Neural-network predictions for materials that may not exist (not calculations):

compound; theory; remark; result
Ir (111)/In2O3 (11−20) (corundum type) interface; ML-r2SCAN+rVV10; this method failed a lab check; work of separation 1.85 J/m^2
amorphous Ge98Pd2 oxide; ML-r2SCAN+rVV10; a learned potential made the glass; mass density (ρ) 3.61 g/cm³